Surrogate-model predictions

formula  functional  remark  work of separation [J/m²]
LaTe (100) (Fm-3m) covered by AuSn4 (010) (Ccce)  ML-estimated r²SCAN+rVV10  -  1.3
NiSi2 (110) (Fm-3m) covered by Ti2GaN (0001) (P63/mmc)  ML-estimated r²SCAN+rVV10  -  4.3
Pm-3m LaSn3(110) on Fm-3m Rh(100)  ML-estimated r²SCAN+rVV10  -  3.5
Im-3m Li(100) on P63/mmc Re(10-11)  ML-estimated r²SCAN+rVV10  -  2.6
Hf3AlN (001) (Cmcm) covered by NbPd3 (112) (I4/mmm)  ML-estimated r²SCAN+rVV10  -  3.8
Ti5Si4 (100) (P41212) covered by Ac (111) (Fm-3m)  ML-estimated r²SCAN+rVV10  -  2.4
ZrSiO4 (100) (I41/amd) covered by SrGa4 (103) (I4/mmm)  ML-estimated r²SCAN+rVV10  this method failed a lab check: work of separation  0.7
P21/m V2O5(001) on Immm Sr2PdO3(001)  ML-estimated r²SCAN+rVV10  -  0.8
Y2Ti2O7 (100) (Fd-3m) covered by NbAs (001) (I41md)  ML-estimated r²SCAN+rVV10  this method failed a lab check: work of separation  1.6
Al(001) on B-ended YB2(0001) (aluminium diboride structure)  ML-estimated r²SCAN+rVV10  this method has passed no lab check, and failed one on pairs that react  4
F-43m CdSe(111)A on Fm-3m LiI(111)  ML-estimated r²SCAN+rVV10  -  0.6
HfB2 (11-20) (P6/mmm) covered by PtSb (10-10) (P63/mmc)  ML-estimated r²SCAN+rVV10  -  2.4